# Predictions of a model fitted to DFT for real and hypothetical materials (not first-principles results)

Crystal; Functional; Remark; Dens. [g cm⁻³]
amorphous Si0.7Mg0.24La0.06O1.73; ML-r2SCAN+rVV10; a learned potential made the glass; 2.78
amorphous aluminum scandium boron oxynitride (Sc/(Al+Sc+B) = 0.17, B/(Al+Sc+B) = 0.05, N/(N+O) = 0.48); ML-r2SCAN+rVV10; a learned potential made the glass; 3.16
amorphous Ta0.45La0.3W0.25O2.325; ML-r2SCAN+rVV10; a learned potential made the glass; 6.86
amorphous Zr59Si41 oxide; ML-r2SCAN+rVV10; a learned potential made the glass; 4.12
amorphous Hf72Y19Al9 oxide; ML-r2SCAN+rVV10; a learned potential made the glass; 8.28
amorphous B0.57Sn0.32In0.07Bi0.04O1.66; ML-r2SCAN+rVV10; a learned potential made the glass; 4.46
amorphous B65Si23Zn12 oxide; ML-r2SCAN+rVV10; a learned potential made the glass; 2.28
amorphous Al0.73Zr0.16Mo0.11; ML-r²SCAN; a learned potential made the glass; 4.52
amorphous Al73Ga27 oxide; ML-r2SCAN+rVV10; a learned potential made the glass; 3.75
amorphous Y0.94Hf0.06O1.53; ML-r2SCAN+rVV10; a learned potential made the glass; 5.38
amorphous Cu0.74W0.26; ML-r²SCAN; a learned potential made the glass; 12.13
amorphous Pb47Ta32Hf13Al8 oxide; ML-r2SCAN+rVV10; a learned potential made the glass; 8.04
amorphous Ge16Sn9Se75; ML-r2SCAN+rVV10; a learned potential made the glass; 4.38
amorphous Ta0.51Bi0.24La0.15Ti0.1O2.06; ML-r2SCAN+rVV10; a learned potential made the glass; 7.58
amorphous Co66Ni21P13; ML-r²SCAN; a learned potential made the glass; 8.41
amorphous Al0.87Mg0.09Si0.04O1.48; ML-r2SCAN+rVV10; a learned potential made the glass; 3.10
amorphous Fe0.64Co0.14Ta0.05B0.17; ML-r²SCAN; a learned potential made the glass; 8.35
amorphous W0.69Ti0.31; ML-r²SCAN; a learned potential made the glass; 14.45
amorphous Co0.74Nb0.14Ta0.07Cu0.05; ML-r²SCAN; a learned potential made the glass; 9.78
amorphous La0.67Zr0.33O1.665; ML-r2SCAN+rVV10; a learned potential made the glass; 6.00
amorphous Al0.39Y0.31Sc0.2Ti0.1O1.55; ML-r2SCAN+rVV10; a learned potential made the glass; 4.08
amorphous Ta0.77Si0.14Ba0.09O2.29; ML-r2SCAN+rVV10; a learned potential made the glass; 6.69
amorphous Co0.68Ta0.17B0.15; ML-r²SCAN; a learned potential made the glass; 10.84
amorphous Ge0.27Te0.24S0.49; ML-r2SCAN+rVV10; a learned potential made the glass; 3.59
amorphous Ge0.24Si0.41Te0.35; ML-r2SCAN+rVV10; a learned potential made the glass; 4.39
amorphous Si0.84Zr0.16O2; ML-r2SCAN+rVV10; a learned potential made the glass; 2.62
amorphous Lu14Nb23Se63; ML-r2SCAN+rVV10; a learned potential made the glass; 6.25
amorphous zinc hafnium lanthanum oxynitride (Hf/(Zn+Hf+La) = 0.17, La/(Zn+Hf+La) = 0.14, N/(N+O) = 0.5); ML-r2SCAN+rVV10; a learned potential made the glass; 6.63
amorphous B0.42Si0.35P0.18Al0.05O1.855; ML-r2SCAN+rVV10; a learned potential made the glass; 2.15
amorphous Ti0.48Nb0.48Hf0.04O2.24; ML-r2SCAN+rVV10; a learned potential made the glass; 4.42
amorphous Sn78Ga22 oxide; ML-r2SCAN+rVV10; a learned potential made the glass; 6.37
amorphous W83Al17 oxynitride with 14% N; ML-r2SCAN+rVV10; a learned potential made the glass; 5.82